Properties predicted by machine learning for real and hypothetical materials (not simulated directly)

crystal & theory & remark & valence-band edge of the film above that of the substrate [eV] \\
\hline
Fm-3m Li2S(111) on P-4m2 InGaAs2(100) [zincblende (110)] & ML-r2SCAN+rVV10 with HSE06 band edges & - & -1.34 \\
cubic LiBr(100)/cubic RbMnF3(100) heterojunction & ML-r2SCAN+rVV10 with HSE06 band edges & - & 0.29 \\
P4/nmm PbBrF(001) on Fm-3m K2Te(110) & ML-r2SCAN+rVV10 with HSE06 band edges & - & -2.01 \\
cubic Rb3AuO(110)/PbFCl-type LaSF(001) heterojunction, lattice match 2 & ML-r2SCAN+rVV10 with HSE06 band edges & - & 2.09 \\
monoclinic NdS2(100)/emplectite BiCuS2(001) heterojunction & ML-r2SCAN+rVV10 with HSE06 band edges & 4f levels left out & 0.04 \\
cubic ZnGa2O4(111)/hexagonal WS2(0001) heterojunction & ML-r2SCAN+rVV10 with HSE06 band edges & - & -0.22 \\
rhombohedral RbTmO2(0001)/hexagonal CdS(0001)A heterojunction & ML-r2SCAN+rVV10 with HSE06 band edges & 4f levels left out & 1.62 \\
rhombohedral NaLuS2(0001)/SiO2(110) [I-42d] heterojunction & ML-r2SCAN+rVV10 with HSE06 band edges & - & 4.29 \\